Estimated by a model fitted to DFT

monoclinic HfO2, interstitial Be next to interstitial Co by ML-predicted HSE06 (remark: shallow levels aren't counted) -> transition level above valence band (+1/0) 4.26 eV
3C-SiC (F-43m), Sb on C's site next to interstitial vanadium (V, which isn't a vacancy) by estimated hybrid DFT (HSE06) -> E_bind ((Sb_{C}–vanadium_{i})^4+ formed from Sb_{C}^1+ + vanadium_{i}^3+, positive means attraction) -1.04 eV
θ-Al2O3, complex of Br on the O sublattice and one N atom in place of a host O atom at nearest-neighbour separation by ML-predicted HSE06 -> pair binding energy at total charge 0 0.76 eV
Hf0.5Zr0.5O2 in hafnia's polar orthorhombic form, with Hf and Zr in alternate (001) planes, complex of substitutional Sc on the Zr sublattice and a missing O atom by ML-predicted HSE06 -> binding energy (positive if they attract) (Fermi level at the conduction band's bottom) -0.29 eV
wurtzite gallium nitride (#186), defect pair of Na in an interstitial position and vanadium in an interstitial position by estimated HSE06 (remark: shallow levels aren't counted) -> triple donor level (+3/+2) below E_c 1.58 eV
SiO2 (P3221), interstitial I diffusion, α-quartz, charge -1 by ML-estimated r2SCAN -> energy barrier for diffusion (excluding formation) 0.36 eV